Estimates, from a fitted model

ML-estimated band gap [electronvolts]:
Mg3As0.8P1.2, 1.48
Fe0.85Mn0.15O, 1.77
TeS3, 1.99
Cd0.1In0.9Te0.06As0.94, 0.53
Sc4Fe3HoO12, 2.15
Cs3P15Cl2, 2.08
Li4Ni0.21Cu0.79TeO6, 2.56
BiAuF6, 2.97
Ba2Li4TiFe2O9, 2.26
Ba2CuSe3, 1.41
K3HoP2O8 (No. 164), 7.38
OsOF2, 1.08
HoFeO2.55Se0.45, 1.68
Al2HgO4, 3.63
ZnS0.49Se0.51, 3.01
Na2CeGeS4 (No. 121), 2.41
K5Ti6CuSe27, 1.07
CsAl0.25W1.75O6, 3.41
Ag2CuAsO4, 1.40
PbPtSe4, 0.86
ZnGa2Co6Te2O16, 2.48
Cmce K0.92Cs0.08NiO2, 1.01
Sb1.75Cu0.25S3, 1.23
In3Fe3Co2S8, 0.86
Bi2Y4O9, 3.02
Al0.1CuIn0.9S2, 1.59
Bi4Gd0.16Sb1.84Pb4S13, 1.14
Ni0.92Fe0.08O, 3.70
AlAs0.4Sb0.6, 1.65
Ca2TmNbO6 (No. 14), 3.94
Ho0.93As1.07Se3 (No. 62), 1.19
MgN2Sr2, 1.72